Estimated by a model fitted to DFT

crystal	symmetry	system	method	remark	result
3C-silicon carbide	F-43m, cubic	N substituting for C adjacent to Cl substituting for C	ML-predicted HSE06 hybrid DFT	-	binding energy (positive if they attract) (Cl_C(+1) + N_C(+1) + e⁻ → Cl_C–N_C(+1)) 0.05 eV
ferroelectric orthorhombic hafnium oxide	-	N interstitial adjacent to P substituting for O	estimated HSE06 hybrid DFT	-	binding energy (positive if they attract) (P_O(+1) + N_i(+1) → P_O–N_i(+2)) 2.48 eV
2H-aluminum nitride	-	La substituting for Al adjacent to La substituting for Al	surrogate HSE06 hybrid DFT	-	binding energy (positive if they attract) (La_Al(0) + La_Al(0) + e⁻ → La_Al–La_Al(-1)) -0.01 eV
zinc-blende gallium arsenide	F-43m, cubic	Cl interstitial adjacent to Cl substituting for As	surrogate HSE06 hybrid DFT	-	binding energy (positive if they attract) (between neutral defects) 1.51 eV
diamond cubic silicon	Fd-3m, cubic	Pt on a lattice site adjacent to Ge on a lattice site	ML-HSE06 hybrid DFT	-	binding energy (positive if they attract) (Ge_Si(0) + Pt_Si(0) → Ge_Si–Pt_Si(0)) 0.1 eV
α-quartz SiO2	P3221	B on Si's site next to interstitial Cu	ML-estimated HSE06 hybrid DFT	-	binding energy (positive if they attract) (B_Si(0) + Cu_i(+1) → B_Si–Cu_i(+1)) 2.52 eV
β-gallium oxide	-	Zn substituting for Ga adjacent to Y substituting for Ga	ML-predicted HSE06 hybrid DFT	-	binding energy (positive if they attract) (Y_Ga(0) + Zn_Ga(0) → Y_Ga–Zn_Ga(0)) 0.09 eV
hafnium silicate (HfSiO4)	I41/amd, tetragonal	P substituting for Si adjacent to K substituting for Hf	ML-estimated HSE06 hybrid DFT	shallow levels aren't counted	transition level below conduction band (-2/-4) 0.78 eV
monoclinic ZrO2	P21/c	Ca on Zr's site next to I on O's site	surrogate HSE06 hybrid DFT	-	binding energy (positive if they attract) (Fermi level at mid-gap) 1.01 eV
sapphire (alumina)	-	Cr interstitial adjacent to Ti substituting for Al	estimated HSE06 hybrid DFT	-	binding energy (positive if they attract) (Ti_Al(0) + Cr_i(0) → Ti_Al–Cr_i(0)) 1.07 eV
ordered Hf0.5Zr0.5O2	Pc, monoclinic	Y substituting for Zr adjacent to Be substituting for Zr, an ordered alloy	surrogate HSE06 hybrid DFT	-	binding energy (positive if they attract) (Be_Zr(-2) + Y_Zr(-1) → Be_Zr–Y_Zr(-3)) -0.05 eV